Surrogate-model predictions for materials that may not exist (not simulated directly):

MgTiInSi (F-43m) | ML-r2SCAN meta-GGA | visible light transmission (VLT) through a 10 nm film 20 %
Sr3Ge4P6 (P21/m) | ML-r²SCAN+rVV10 | predicted direct band gap deformation potential ∂Eg,dir/∂ln V 1.7 eV